# Predictions of a model fitted to DFT for real and hypothetical materials (not first-principles results)

Compound & Symmetry & Theory & Remark & Result \\
\hline
Mn3 Si3 Ta2(211) & Ibam & ML-r²SCAN & - & γ_surf 2.16 J m⁻² \\
Ag1 F5 Ir1 & C2/c & ML-r²SCAN & - & electron effective mass m* 11.7 m₀ \\
HfC(100)/Mo₅Si₃(110) junction & - & ML-r2SCAN+rVV10 & this method failed a lab check & interface separation energy 3.09 J m⁻² \\
Co1 La1 Zn3 & P2₁/m & ML-r²SCAN & - & formation energy per atom -0.20 eV atom⁻¹ \\